Estimated by a model fitted to DFT

## zincblende Si$_{0.5}$Ge$_{0.5}$, complex of a phosphorus-on-germanium substitution and a cobalt-on-germanium substitution, compositionally ordered alloy
ML-predicted HSE06 results
binding energy (positive if they attract) (Fermi level at the conduction band's bottom): 0.45 eV

## β-silicon nitride, complex of interstitial manganese and a lutetium-on-silicon substitution
ML-predicted HSE06 results
binding energy (positive if they attract) (between neutral defects): 3.38 eV

## diamond-cubic germanium, complex of iron at a substitutional site and copper at a substitutional site
surrogate HSE06 results
binding energy (positive if they attract) (Cu_Ge(-1) + Fe_Ge(0) → Cu_Ge–Fe_Ge(-1)): 0.61 eV

## cubic yttrium oxide in Ia$\bar{3}$, no. 206, complex of a tin-on-yttrium substitution and an iodine-on-oxygen substitution
ML-estimated HSE06 results
binding energy (positive if they attract) (I_O(-1) + Sn_Y(-1) → I_O–Sn_Y(-2)): 1.13 eV

## bixbyite indium oxide in Ia$\bar{3}$, no. 206, complex of interstitial chromium and a silicon-on-indium substitution
ML-estimated HSE06 results
remark: shallow levels aren't counted
transition level above valence band (+2/+1): 2.18 eV

## orthorhombic hafnium oxide (HfO$_{2}$) in Pca2$_{1}$, no. 29, complex of interstitial sodium and a calcium-on-hafnium substitution
estimated HSE06 results
binding energy (positive if they attract) (between neutral defects): 4.82 eV

## diamond cubic silicon, complex of interstitial chromium and interstitial carbon
estimated HSE06 results
binding energy (positive if they attract) (Fermi level at the conduction band's bottom): 2.08 eV

## ceria (CeO$_{2}$), complex of a nitrogen-on-oxygen substitution and a lanthanum-on-cerium substitution
surrogate HSE06 results
binding energy (positive if they attract) (La_Ce(-1) + N_O(-1) → La_Ce–N_O(-2)): -0.04 eV

## monoclinic IGZO (InGaZnO$_{4}$) in P2/m, no. 10, complex of interstitial sodium and a cadmium-on-indium substitution, compositionally ordered alloy
ML-predicted HSE06 results
binding energy (positive if they attract) (Fermi level at mid-gap): 0.56 eV

## 3C-SiC in F-43m, C on Si's site next to Fe on Si's site
surrogate HSE06 results
binding energy (positive if they attract) (C_Si(0) + Fe_Si(0) → C_Si–Fe_Si(0)): 0.18 eV

## sapphire (alumina), complex of interstitial lithium and a calcium-on-aluminum substitution
ML-predicted HSE06 results
binding energy (positive if they attract) (Ca_Al(+1) + Li_i(+1) → Ca_Al–Li_i(+2)): 0.06 eV

## cubic diamond (carbon), complex of gallium at a substitutional site and boron at a substitutional site
surrogate HSE06 results
binding energy (positive if they attract) (B_C(-1) + Ga_C(+1) → B_C–Ga_C(0)): 2.36 eV

## β-Ga2O3 in C2/m, Zn on Ga's site next to interstitial Na
ML-HSE06 results
binding energy (positive if they attract) (Zn_Ga(+1) + Na_i(+1) → Zn_Ga–Na_i(+2)): -0.04 eV

## A-type lanthanum oxide, complex of a sodium-on-lanthanum substitution and a germanium-on-lanthanum substitution
ML-predicted HSE06 results
remark: shallow levels aren't counted
transition level above valence band (+1/-1): 1.15 eV

## rutile TiO2 in P42/mnm, Hf on Ti's site next to Si on Ti's site
ML-predicted HSE06 results
remark: shallow levels aren't counted
transition level above valence band (+1/0): 0.35 eV

## sinoite (disilicon dinitride oxide), complex of a missing nitrogen atom and a chlorine-on-oxygen substitution
ML-estimated HSE06 results
remark: shallow levels aren't counted
transition level above valence band (+2/+1): 2.09 eV

## alpha-quartz SiO2 in P3221, Li on Si's site next to interstitial K
surrogate HSE06 results
remark: shallow levels aren't counted
transition level above valence band (-1/-2): 3.94 eV

## cubic cuprous oxide (Cu$_{2}$O) in Pn$\bar{3}$m, no. 224, Zr$_\text{i}$ diffusion, cuprite, q = +4
ML-estimated r2SCAN results
migration barrier: 1 eV

## wurtzite ZnO in P63mc, C on O's site next to Ti on Zn's site
ML-predicted HSE06 results
binding energy (positive if they attract) (between neutral defects): 2.14 eV

## alpha-tin monoxide in P4/nmm, no. 129, complex of interstitial nitrogen and a hafnium-on-tin substitution
ML-HSE06 results
binding energy (positive if they attract) (Hf_Sn(0) + N_i(-1) → Hf_Sn–N_i(-1)): 0.41 eV

## wurtzite aluminum nitride in P6$_{3}$mc, no. 186, complex of interstitial carbon and a missing nitrogen atom
ML-estimated HSE06 results
binding energy (positive if they attract) (between neutral defects): 3.65 eV

## rutile germanium dioxide in P4$_{2}$/mnm, no. 136, complex of interstitial vanadium and an antimony-on-germanium substitution
surrogate HSE06 results
binding energy (positive if they attract) (between neutral defects): 0.41 eV

## rutile SnO2 in P42/mnm, Cd on Sn's site next to interstitial Cu
ML-predicted HSE06 results
remark: shallow levels aren't counted
transition level above valence band (0/-1): 2.53 eV

## cubic boron nitride (BN) in F$\bar{4}$3m, no. 216, complex of a zinc-on-boron substitution and a magnesium-on-boron substitution
ML-estimated HSE06 results
binding energy (positive if they attract) (between neutral defects): 0.7 eV

## zincblende aluminum arsenide, complex of a tantalum-on-aluminum substitution and an antimony-on-aluminum substitution
ML-HSE06 results
remark: shallow levels aren't counted
transition level above valence band (+3/+2): 0.42 eV

## zinc-blende GaAs in F-43m, As on Ga's site next to Na on Ga's site
ML-predicted HSE06 results
binding energy (positive if they attract) (As_Ga(+2) + Na_Ga(-2) → As_Ga–Na_Ga(0)): 1.31 eV

## monoclinic zirconia (ZrO$_{2}$) in P2$_{1}$/c, no. 14, Nb$_\text{i}$ diffusion, monoclinic, q = +5
surrogate HSE06 results
migration barrier: 2.15 eV

## molybdenite (molybdenum disulfide) in P6$_{3}$/mmc, no. 194, complex of interstitial oxygen and a scandium-on-molybdenum substitution
ML-estimated HSE06 results
binding energy (positive if they attract) (Sc_Mo(-1) + O_i(0) → Sc_Mo–O_i(-1)): 0.37 eV

## α-gallium nitride, complex of interstitial chromium and a fluorine-on-nitrogen substitution
ML-estimated HSE06 results
remark: shallow levels aren't counted
transition level above valence band (+1/0): 2.63 eV

## 2H-tungsten diselenide, complex of a molybdenum-on-tungsten substitution and a fluorine-on-selenium substitution
estimated HSE06 results
binding energy (positive if they attract) (F_Se(+1) + Mo_W(0) → F_Se–Mo_W(+1)): 0.06 eV

## monoclinic ordered Hf$_{0.5}$Zr$_{0.5}$O$_{2}$ in Pc, no. 7, complex of a strontium-on-zirconium substitution and a strontium-on-hafnium substitution, compositionally ordered alloy
ML-estimated HSE06 results
binding energy (positive if they attract) (Fermi level at mid-gap): -0.51 eV

## cubic boron arsenide in F$\bar{4}$3m, no. 216, complex of interstitial potassium and a niobium-on-boron substitution
ML-HSE06 results
binding energy (positive if they attract) (Nb_B(+1) + K_i(+1) → Nb_B–K_i(+2)): -0.08 eV